Estimates, from a fitted model

# ML-estimated band gap E_g [eV]; ML-estimated formation enthalpy [eV/atom]; ML-estimated Debye temperature [K]
Sr₂GeS₄ = 3.1 -1.6 255
GaAgGe5S12 = 2.6 -0.49 249
LiEu(SeO₄)₂ = 3.1 -1.7 324
KBi5Se8 = 0.53 -0.44 162
Cs₀.₉Rb₀.₁ = 3.4 -0.10 42.1
GaNiO₂ = 1.9 -1.6 502
Y₂Te₆GeAg₂ (Cc) = 0.76 -0.8 182
CaLi₄(ScO₃)₂ = 5.7 -3.0 683
SnH₅CI₀.₉₉Br₂.₀₁N₂ = 2.1 -0.37 154
CrO₀.₉F₀.₁ = 1.8 -2.0 512
InGaGe0.94Sn0.06S4 = 2.4 -0.68 246
Ba₃Hg₈S₁₁ = 1.9 -0.8 174
GdPH₂O₅ = 7.0 -2.5 429
CsPb2Cl1.3Br3.7 (I4/mcm) = 3.8 -1.3 116
Zr0.06Ti0.94S3 = 1.1 -1.3 332
Pb₄Sb₃S₈Br = 1.5 -0.45 184